Machine-learning estimates for possibly hypothetical materials

- TmTe3MoO13 in Pbca, neutral Te vacancy, Te-rich: ML-r²SCAN (remark: 4f moments left out) change in net magnetic moment 0.33 Bohr magnetons
- rhombohedral Pd3Nb2S2 in R-3m, V_Nb^{0} defect, in the niobium-rich limit: ML-r²SCAN change in net magnetic moment 0.00 Bohr magnetons
- La2Pu2O7 in Fd-3m, neutral O vacancy, O-rich: ML-r²SCAN+U change in net magnetic moment 2.08 Bohr magnetons
- cubic strontium cobalt tungstate in Fm-3m, V_W^{0} defect, in the tungsten-rich limit: ML-r²SCAN+U change in net magnetic moment 1.37 Bohr magnetons
- tetragonal HfAl2Fe6C2 in I4/m, V_Hf^{0} defect, in the hafnium-rich limit: ML-r²SCAN change in net magnetic moment 0.89 Bohr magnetons
- cubic GaPd4S8 in F-43m, V_Pd^{0} defect, in the palladium-rich limit: ML-r²SCAN change in net magnetic moment -0.04 Bohr magnetons
- AcYbO3 in R-3c, neutral Ac vacancy, Ac-rich: ML-r²SCAN+U change in net magnetic moment 1.20 Bohr magnetons
- Y6As2PSe3 in R-3m, neutral Y vacancy, Y-rich: ML-r²SCAN change in net magnetic moment 0.00 Bohr magnetons
- MoCr2MnAl2 in P4mm, neutral Al vacancy, Al-rich: ML-r²SCAN change in net magnetic moment -0.12 Bohr magnetons
- Ni-diopside (CaNiSi2O6), V_Ni^{0} defect, in the nickel-rich limit: ML-r²SCAN change in net magnetic moment 0.70 Bohr magnetons
- tetragonal CaNi2As2 in I4/mmm, V_Ca^{0} defect, in the calcium-rich limit: ML-r²SCAN change in net magnetic moment 0.00 Bohr magnetons
- monoclinic Sr2Bi2O2Te3 in C2/m, V_O^{0} defect, in the oxygen-rich limit: ML-r²SCAN change in net magnetic moment 0.00 Bohr magnetons
- cubic Cr23C6 in Fm-3m, V_Cr^{0} defect, in the chromium-rich limit: ML-r²SCAN change in net magnetic moment 2.25 Bohr magnetons
- orthorhombic Ba3Ti2O7 in Ima2, V_O^{0} defect, in the oxygen-rich limit: ML-r²SCAN change in net magnetic moment 0.00 Bohr magnetons
- tetragonal Zn2HfO4 in P4_322, V_Hf^{0} defect, in the hafnium-rich limit: ML-r²SCAN change in net magnetic moment 2.00 Bohr magnetons
- hexagonal Ti2GaRh in P6_3/mmc, V_Ga^{0} defect, in the gallium-rich limit: ML-r²SCAN change in net magnetic moment 0.01 Bohr magnetons
- rhombohedral SrSb2Te4 in R3m, V_Sr^{0} defect, in the strontium-rich limit: ML-r²SCAN+rVV10 change in net magnetic moment 0.00 Bohr magnetons
- cubic Sc12Fe6Bi in Im-3, V_Fe^{0} defect, in the iron-rich limit: ML-r²SCAN change in net magnetic moment -1.98 Bohr magnetons
- orthorhombic Ti3Rh4Ge4 in Immm, V_Rh^{0} defect, in the rhodium-rich limit: ML-r²SCAN change in net magnetic moment 0.00 Bohr magnetons
- rhombohedral Mg3ZrO6 in R-3, V_Mg^{0} defect, in the magnesium-rich limit: ML-r²SCAN change in net magnetic moment -0.09 Bohr magnetons
- tetragonal CrNi2Ir in P4/mmm, V_Ni^{0} defect, in the nickel-rich limit: ML-r²SCAN change in net magnetic moment 0.36 Bohr magnetons
- tetragonal YPd2Se2 in I4/mmm, V_Y^{0} defect, in the yttrium-rich limit: ML-r²SCAN change in net magnetic moment 0.00 Bohr magnetons
- Sr2CaO3 in Pnma, neutral O vacancy, O-rich: ML-r²SCAN change in net magnetic moment 0.00 Bohr magnetons
- orthorhombic CsSi3As3 in Pbam, V_Si^{0} defect, in the silicon-rich limit: ML-r²SCAN+rVV10 change in net magnetic moment 0.01 Bohr magnetons
- monoclinic SrSc2Si3O10 in P2_1/m, V_Sr^{0} defect, in the strontium-rich limit: ML-r²SCAN change in net magnetic moment 1.90 Bohr magnetons
- orthorhombic ordered Al2Mo0.5W1.5O9 in C222, V_O^{0} defect, in the oxygen-rich limit: ML-r²SCAN change in net magnetic moment 0.15 Bohr magnetons
- ISi in Pnma, neutral Si vacancy, Si-rich: ML-r²SCAN change in net magnetic moment 0.00 Bohr magnetons
- Co in P63/mmc, neutral Co vacancy, Co-rich: ML-r²SCAN change in net magnetic moment -0.88 Bohr magnetons
- cubic BaZnSi in P2_13, V_Zn^{0} defect, in the zinc-rich limit: ML-r²SCAN change in net magnetic moment 0.00 Bohr magnetons
- rhombohedral Sr3Mo2O9 in R-3m, V_Mo^{0} defect, in the molybdenum-rich limit: ML-r²SCAN change in net magnetic moment 0.07 Bohr magnetons
- SrCr4O9 in P4/n, neutral Cr vacancy, Cr-rich: ML-r²SCAN+U change in net magnetic moment -0.59 Bohr magnetons
- tetragonal Mo5Ge3 in I4/mcm, V_Ge^{0} defect, in the germanium-rich limit: ML-r²SCAN change in net magnetic moment 0.00 Bohr magnetons